Estimated by a model fitted to DFT

At the ML-estimated HSE06 level, a complex of Ni at an interstitial site and a single Y atom replacing Hf at nearest-neighbour separation in monoclinic HfO2 (remark: shallow levels aren't counted) shows a ε(-1/-2) above the valence band maximum of 5.51 eV.